Machine-learning estimates, not calculations

Crystal & Method & Remark & Result \\
\hline
P6/mmm LaGa2(0001) on F-43m GaSb(110) & ML-r²SCAN+rVV10 & this method failed a lab check: work of separation & work per unit area to separate the interface into two free surfaces 1.82 J m-2 \\
VRh$_{3}$(100) [Pm$\bar{3}$m] on cadmium diphosphide (100) [Pna2$_{1}$] & ML-r²SCAN+rVV10 & this method failed a lab check: work of separation & work per unit area to separate the interface into two free surfaces 2.66 J m-2 \\
dicobalt silicide (001) [Pnma] on hafnium tritelluride (001) [P2$_{1}$/m] & ML-r²SCAN+rVV10 & - & work per unit area to separate the interface into two free surfaces 1.34 J m-2 \\
ScPt$_{3}$(100) [Pm$\bar{3}$m] on zinc sulfide (10$\bar{1}$0) [P6$_{3}$mc] & ML-r²SCAN+rVV10 & this method failed a lab check: work of separation & work per unit area to separate the interface into two free surfaces 1.64 J m-2 \\
indium fluoride (10$\bar{1}$4) [R$\bar{3}$c] on Ag$_{2}$BaGeS$_{4}$(100) [I$\bar{4}$2m] & ML-r²SCAN+rVV10 & - & work per unit area to separate the interface into two free surfaces 0.93 J m-2 \\
thorium mononitride (100) [Fm$\bar{3}$m] on titanium disilicide (021) [Cmcm] & ML-r²SCAN+rVV10 & - & work per unit area to separate the interface into two free surfaces 2.31 J m-2 \\
potassium(110) [Im$\bar{3}$m] on NbGa$_{3}$(001) [I4/mmm] & ML-r²SCAN+rVV10 & - & work per unit area to separate the interface into two free surfaces 1.07 J m-2 \\
LaRh(001) [Cmcm] on BaB$_{2}$Se$_{6}$(001) [Cmce] & ML-r²SCAN+rVV10 & this method failed a lab check: work of separation & work per unit area to separate the interface into two free surfaces 1.88 J m-2 \\
molybdenum dioxide (100) [P2$_{1}$/c] on tin disulfide (0001) [P$\bar{3}$m1] & ML-r²SCAN+rVV10 & this method failed a lab check: work of separation & work per unit area to separate the interface into two free surfaces 0.47 J m-2 \\
P63/mmc WS2(0001) on P4/nmm BiOCl(001) & ML-r²SCAN+rVV10 & - & work per unit area to separate the interface into two free surfaces 0.24 J m-2 \\
Pmn21 TaIrTe4(001) on P42/mnm TaO2(100) & ML-r²SCAN+rVV10 & - & work per unit area to separate the interface into two free surfaces 0.28 J m-2 \\
Im-3m Li(111) on Fm-3m YSe(100) & ML-r²SCAN+rVV10 & - & work per unit area to separate the interface into two free surfaces 0.71 J m-2 \\
cadmium sulfide (100) [F$\bar{4}$3m] on cadmium tin arsenide (100) [I$\bar{4}$2d] & ML-r²SCAN+rVV10 & - & work per unit area to separate the interface into two free surfaces 0.95 J m-2 \\
copper(111)/zirconia(001) (tetragonal zirconia type) & ML-r²SCAN+rVV10 & this method failed a lab check: a work of adhesion's change between two substrates & reversible work per unit area to separate the interface into two free surfaces 0.86 J m-2 \\
gold(100) [Fm$\bar{3}$m] on tin telluride (100) [Fm$\bar{3}$m] & ML-r²SCAN+rVV10 & this method failed a lab check: work of separation & work per unit area to separate the interface into two free surfaces 1.26 J m-2 \\
boron phosphide (110) [F$\bar{4}$3m] on molybdenum trioxide (100) [Pnma] & ML-r²SCAN+rVV10 & - & work per unit area to separate the interface into two free surfaces 1.15 J m-2 \\
Pnma Fe3C(110) on I4/mcm Ir3Si(101) & ML-r²SCAN+rVV10 & - & work per unit area to separate the interface into two free surfaces 4.63 J m-2 \\
Ni(001) on Ta2O5(111) (B-type pentoxide structure) & ML-r²SCAN+rVV10 & this method failed a lab check: a work of adhesion's change between two substrates & reversible work per unit area to separate the interface into two free surfaces 1.66 J m-2 \\
platinum digermanide (010) [Pnnm] on ScPtSb(110) [F$\bar{4}$3m] & ML-r²SCAN+rVV10 & this method failed a lab check: work of separation & work per unit area to separate the interface into two free surfaces 1.87 J m-2 \\
Ca(111) on PtSi(111) (MnP structure) & ML-r²SCAN+rVV10 & this method has passed no lab check, and failed one on pairs that react & reversible work per unit area to separate the interface into two free surfaces 2.65 J m-2 \\
Nb$_{2}$Se$_{3}$(10$\bar{1}$) [P2$_{1}$/m] on scandium digermanide (021) [Cmcm] & ML-r²SCAN+rVV10 & - & work per unit area to separate the interface into two free surfaces 0.63 J m-2 \\
thorium dioxide (111) [Fm$\bar{3}$m] on Ca$_{3}$SiO(110) [Pnma] & ML-r²SCAN+rVV10 & - & work per unit area to separate the interface into two free surfaces 0.73 J m-2 \\
Fm-3m GeTe(100) on Fm-3m PbS(100) & ML-r²SCAN+rVV10 & - & work per unit area to separate the interface into two free surfaces 0.65 J m-2 \\
P-3m1 ZrTe2(0001) on P63/mmc Mg(10-10) & ML-r²SCAN+rVV10 & - & work per unit area to separate the interface into two free surfaces 0.73 J m-2 \\
Al(111) on MgCO3(10−14) (calcite structure) & ML-r²SCAN+rVV10 & this method failed a lab check: a work of adhesion's change between two substrates & reversible work per unit area to separate the interface into two free surfaces 0.37 J m-2 \\
ruthenium diarsenide (010) [Pnnm] on LiRhO$_{2}$(0001) [R$\bar{3}$m] & ML-r²SCAN+rVV10 & - & work per unit area to separate the interface into two free surfaces 0.6 J m-2 \\
vanadium dihydride (111) [Fm$\bar{3}$m] on tetrairon nitride (110) [Pm$\bar{3}$m] & ML-r²SCAN+rVV10 & - & work per unit area to separate the interface into two free surfaces 3.09 J m-2 \\
P4/mmm TaRu(110) on C2/c Y2SiO5(10-1) & ML-r²SCAN+rVV10 & this method failed a lab check: work of separation & work per unit area to separate the interface into two free surfaces 1.64 J m-2 \\
SrNb$_{4}$O$_{6}$(001) [P4/mmm] on PZT 50/50 (110) [I4mm] [perovskite (100)] & ML-r²SCAN+rVV10 & this method failed a lab check: work of separation & work per unit area to separate the interface into two free surfaces 2.96 J m-2 \\
strontium stannate (010) [Pnma] on aluminum arsenide (100) [F$\bar{4}$3m] & ML-r²SCAN+rVV10 & - & work per unit area to separate the interface into two free surfaces 2.44 J m-2 \\
LuIr$_{2}$(110) [Fd$\bar{3}$m] on lead(111) [Fm$\bar{3}$m] & ML-r²SCAN+rVV10 & - & work per unit area to separate the interface into two free surfaces 2.66 J m-2 \\
CuMnAs(100) [P4/nmm] on RbPrSe$_{2}$(0001) [R$\bar{3}$m] & ML-r²SCAN+rVV10 & this method failed a lab check: work of separation & work per unit area to separate the interface into two free surfaces 0.34 J m-2 \\